# Learned estimates of DFT results for known or invented materials (not calculations)

## Y₅Ru₁₉P₁₂ (P6̄2m)
ML-DFT-r2SCAN results
cohesive energy: 5.93 eV/atom